Rough figures, taken from calculations and perturbed at random

According to approximate HSE06, F on O's site next to a vacancy of Hf in HfO2 (space group Pca21) (remark: F_O–v_Hf(+1) can rearrange into a lower defect; the host may rearrange around F_O–v_Hf(+1); the host may rearrange around F_O–v_Hf(0); F_O–v_Hf can rearrange into a lower defect) has a location of ε(+1/0) above the valence band edge of 0.65 eV.
According to approximate HSE06, Ge on Si's site next to a vacancy of Si in 4H-SiC (remark: Ge_Si–v_Si(+1) can rearrange into a lower defect; Ge_Si–v_Si(0) can rearrange into a lower defect; Ge_Si–v_Si can rearrange into a lower defect; at or just beyond a band edge in HSE06) has a +1/0 charge-state transition energy above the VBM of 0.49 eV.
At the approximate HSE06 level, the Ge vacancy next to a vacant Si site in zinc-blende SiGe (space group F-43m) (an ordered alloy) (remark: v_Ge–v_Si(0) can rearrange into a lower defect; v_Ge–v_Si can rearrange into a lower defect) shows a ε(0/-1) − E_V of 0.8 eV.
According to approximate HSE06, substitutional aluminum on the gallium sublattice next to calcium in place of one gallium atom in wurtzite GaN has a (0/-1) level measured from the valence band maximum of 0.37 eV.
At the approximate HSE06 level, a nearest-neighbor pair of substitutional silicon on the boron sublattice and substitutional nitrogen on the boron sublattice in hexagonal BN shows a transition level above valence band (+2/+1) of 1.81 eV.
According to approximate HSE06, B on Be's site next to F on O's site in wurtzite BeO (remark: B_Be–F_O can rearrange into a lower defect) has a ε(-1/-2) − E_V of 7.14 eV.
According to approximate HSE06, the Al_Zr-Ti_Hf pair in HfZrO4 (space group Pc) (an ordered alloy) has a transition level above valence band (-2/-3) of 5.79 eV.
At the approximate HSE06 level, an As atom occupying a Ga site next to Be replacing a Ga atom in zinc-blende GaAs shows a 0/-1 charge-state transition energy above the VBM of 0.93 eV.
At the approximate HSE06 level, Ga in place of one Zr atom next to Ta replacing a Zr atom in monoclinic ZrO2 shows a transition level above valence band (0/-1) of 4.62 eV.
At the approximate HSE06 level, the C_O substitutional defect in the first coordination shell of substitutional C on the O site in alpha-quartz SiO2 (space group P3221) (remark: the host may rearrange around C_O–C_O(+2)) shows a thermodynamic +2/0 level above the valence band of 2.62 eV.
According to approximate HSE06, arsenic in place of one boron atom next to arsenic substituting for boron in cubic BAs (space group F-43m) (remark: at or just beyond a band edge in HSE06) has a transition level above valence band (0/-1) of 1.76 eV.
According to approximate HSE06, a missing strontium atom in tetragonal SrTiO3 (remark: sensitive to the host's soft mode; the perfect host can distort, which the reference lacks; the host may rearrange around v_Sr(0)) has a thermodynamic 0/-2 level above the valence band of 0.87 eV.
According to approximate HSE06, substitutional Ge on the La site paired with an extra O atom between lattice sites at nearest-neighbour distance in hexagonal La2O3 has a +2/+1 charge-state transition energy above the VBM of 1.06 eV.
According to approximate HSE06, Al on C's site next to a vacancy of C in diamond has a thermodynamic charge transition level (-1/-2) from the valence band of 2.99 eV.
According to approximate HSE06, the first-neighbour pair formed by an empty Sn lattice site and the F_O substitutional defect in rutile SnO2 (space group P42/mnm) (remark: the host may rearrange around F_O–v_Sn(+1); the host may rearrange around F_O–v_Sn(0); F_O–v_Sn can rearrange into a lower defect) has a ε(+1/0) − E_V of 0.88 eV.
At the approximate HSE06 level, the Cl_S-F_S pair in bulk 2H-MoS2 shows a 0/-1 charge-state transition energy above the VBM of 1.37 eV.